Machine-learning estimates, not calculations

Crystal & Symmetry & System & Functional & Remark & Result \\
\hline
β-Ga2O3 & C2/m & Hf on Ga's site next to Mo on Ga's site & ML-predicted HSE06 & - & complex binding energy (($\mathrm{Hf_{Ga}}$-$\mathrm{Mo_{Ga}}$)$^{2+}$ formed from $\mathrm{Hf_{Ga}}^{+}$ + $\mathrm{Mo_{Ga}}^{+}$, energy released on pairing) -0.32 eV \\
α-aluminum(III) oxide & - & complex formed by a zinc atom occupying an aluminum lattice site and a native oxygen interstitial & ML-HSE06 & shallow levels aren't counted & trap level E$_{t}$ − E$_{v}$ (2+/+) 0.16 eV \\
4H-SiC & P63mc & vanadium (V, which isn't a vacancy) on Si's site next to interstitial Na & ML-HSE06 & - & complex binding energy (($\mathrm{vanadium_{Si}}$-$\mathrm{Na_{i}}$)$^{0}$ formed from $\mathrm{vanadium_{Si}}^{-}$ + $\mathrm{Na_{i}}^{+}$, energy released on pairing) 0.92 eV \\
ferroelectric orthorhombic hafnium(IV) oxide & - & complex formed by a tungsten atom occupying a hafnium lattice site and interstitial carbon & surrogate HSE06 & shallow levels aren't counted & trap level E$_{t}$ − E$_{v}$ (2−/3−) 5.07 eV \\
baddeleyite (zirconium(IV) oxide) & - & complex formed by a silver atom occupying a zirconium lattice site and interstitial fluorine & ML-predicted HSE06 & shallow levels aren't counted & trap level E$_{t}$ − E$_{v}$ (+/0) 0.31 eV \\
beta-trisilicon tetranitride & - & complex formed by a boron atom occupying a silicon lattice site and a strontium atom occupying a silicon lattice site & ML-estimated HSE06 & shallow levels aren't counted & trap depth E$_{c}$ − E$_{t}$ (2−/3−) 2.58 eV \\
A-lanthanum sesquioxide & - & complex formed by a fluorine atom occupying an oxygen lattice site and a gallium atom occupying a lanthanum lattice site & estimated HSE06 & shallow levels aren't counted & trap level E$_{t}$ − E$_{v}$ (−/2−) 5.2 eV \\
hexagonal gallium mononitride & - & complex formed by a beryllium atom occupying a gallium lattice site and interstitial copper & surrogate HSE06 & - & complex binding energy (($\mathrm{Be_{Ga}}$-$\mathrm{Cu_{i}}$)$^{0}$ formed from $\mathrm{Be_{Ga}}^{-}$ + $\mathrm{Cu_{i}}^{+}$, energy released on pairing) 1.38 eV \\